{"formula": "Tb3Er3Zn3Cu2Pt3", "sg": "#164", "xc": "ML-r2SCAN", "electrical resistivity at 300 K [μΩ·cm]": 65}
{"formula": "Mg3MnSi6Ni8", "sg": "#64", "xc": "ML-r2SCAN", "electrical resistivity at 300 K [μΩ·cm]": 34.9}
{"formula": "Th5C4", "sg": "#166", "xc": "ML-PBEsol", "electrical resistivity at 300 K [μΩ·cm]": 67}
{"formula": "CrFe3Co2Pt2", "sg": "P3m1", "xc": "ML-r2SCAN", "electrical resistivity at 300 K [μΩ·cm]": 16.9}
{"formula": "Y6BSe5", "sg": "#28", "xc": "ML-PBEsol", "electrical resistivity at 300 K [μΩ·cm]": 30.3}
{"formula": "CoPtGa2Te6", "sg": "Pm", "xc": "ML-PBEsol", "electrical resistivity at 300 K [μΩ·cm]": 71}
{"formula": "LaIr", "sg": "#63", "xc": "ML-r2SCAN", "electrical resistivity at 300 K [μΩ·cm]": 33.2}
{"formula": "Zr3B3N", "sg": "R3m", "xc": "ML-r2SCAN", "electrical resistivity at 300 K [μΩ·cm]": 25.1}
{"formula": "BaRh5As3", "sg": "#63", "xc": "ML-PBEsol", "electrical resistivity at 300 K [μΩ·cm]": 105}
{"formula": "Ag6TlBi", "sg": "#63", "xc": "ML-r2SCAN", "electrical resistivity at 300 K [μΩ·cm]": 16.0}
{"formula": "NbTcAl", "sg": "#38", "xc": "ML-r2SCAN", "electrical resistivity at 300 K [μΩ·cm]": 96}
{"formula": "Hf4Pt5", "sg": "#87", "xc": "ML-r2SCAN", "electrical resistivity at 300 K [μΩ·cm]": 35.1}
{"formula": "CrTi4S8", "sg": "#12", "xc": "ML-r2SCAN", "electrical resistivity at 300 K [μΩ·cm]": 106}
{"formula": "Y3ZrN4", "sg": "#65", "xc": "ML-r2SCAN", "electrical resistivity at 300 K [μΩ·cm]": 16.1}
{"formula": "Tb5Sb2As2", "sg": "#64", "xc": "ML-r2SCAN", "electrical resistivity at 300 K [μΩ·cm]": 126}
{"formula": "AlNi3", "sg": "C2/m", "xc": "ML-PBEsol", "electrical resistivity at 300 K [μΩ·cm]": 8.6}
{"formula": "HfB12 (hafnium dodecaboride)", "sg": "#225", "xc": "ML-PBEsol+SOC", "electrical resistivity at 300 K [μΩ·cm]": 20.6}
{"formula": "AlNiIn2", "sg": "#63", "xc": "ML-r2SCAN", "electrical resistivity at 300 K [μΩ·cm]": 13.2}
{"formula": "LaGdO2", "sg": "#229", "xc": "ML-r2SCAN", "electrical resistivity at 300 K [μΩ·cm]": 31.3}
{"formula": "Ti2Co3", "sg": "#139", "xc": "ML-r2SCAN", "electrical resistivity at 300 K [μΩ·cm]": 16.2}
{"formula": "Ga4Ge3", "sg": "C2/c", "xc": "ML-r2SCAN", "electrical resistivity at 300 K [μΩ·cm]": 50}
{"formula": "Ca2ZrRu2", "sg": "I4/mmm", "xc": "ML-PBEsol+SOC", "electrical resistivity at 300 K [μΩ·cm]": 25.8}
{"formula": "SrNiSi3", "sg": "#107", "xc": "ML-r2SCAN", "electrical resistivity at 300 K [μΩ·cm]": 19.1}
{"formula": "Ti25N26", "sg": "P4/nmm", "xc": "ML-PBEsol", "electrical resistivity at 300 K [μΩ·cm]": 26.2}